Estimates for ideal, clean interfaces

Crystal & Method & Remark & Interfacial work of separation [J/m2] \\
\hline
Pm-3n Nb3Pt(100) on Pm-3n W(111) & ML-estimated r²SCAN+rVV10 & - & 5.3 \\
YPt3(110) (Pm-3m) on top of WC(10-10) (P-6m2) & ML-estimated r²SCAN+rVV10 & - & 4.2 \\
Ru(10-10) (P63/mmc) on top of Co2Si(101) (Pnma) & ML-estimated r²SCAN+rVV10 & - & 5.5 \\
ZrNi3(10-10) (P63/mmc) on top of Co(10-11) (P63/mmc) & ML-estimated r²SCAN+rVV10 & - & 4.5 \\
P63/mmc Tb(0001) on I4/mmm La2BiO2(101) & ML-estimated r²SCAN+rVV10 & - & 2.1 \\
GeO2(110) (rutile type) covered by Ta(110) & ML-estimated r²SCAN+rVV10 & this method failed a lab check: a work of adhesion's change between two substrates & 2.5 \\
Cr2AlC(0001) (P63/mmc) on top of ZnS(10-10) (P63mc) & ML-estimated r²SCAN+rVV10 & this method failed a lab check: work of separation & 2 \\
α-MoB-type MoB(110) covered by Os(0001) & ML-estimated r²SCAN+rVV10 & this method has passed no lab check, and failed one on pairs that react & 4.7 \\
Pm-3m SmRh(110) on P3221 SiO2(10-11) & ML-estimated r²SCAN+rVV10 & this method failed a lab check: work of separation & 3 \\
NiSi2(111) (Fm-3m) on top of ZrRu(100) (Pm-3m) & ML-estimated r²SCAN+rVV10 & - & 4.6 \\
Ru(10-10) (P63/mmc) on top of ScAl3(110) (Pm-3m) & ML-estimated r²SCAN+rVV10 & - & 4.1 \\
PdCoO2(01-15) (R-3m) on top of Ge(100) (Fd-3m) & ML-estimated r²SCAN+rVV10 & this method failed a lab check: work of separation & 2.5 \\
NbB2(11-20) (P6/mmm) on top of Ti9Se2(100) (Pbam) & ML-estimated r²SCAN+rVV10 & - & 5.4 \\
I4/mmm MoSi2(110) on Pm-3m SrTiO3(100) & ML-estimated r²SCAN+rVV10 & this method failed a lab check: work of separation & 1.4 \\
P-43m Cu3VSe4(110) on R-3m NaHoS2(10-14) & ML-estimated r²SCAN+rVV10 & - & 0.7 \\
ScNi2(111) (Fd-3m) on top of Ir(111) (Fm-3m) & ML-estimated r²SCAN+rVV10 & - & 5.2 \\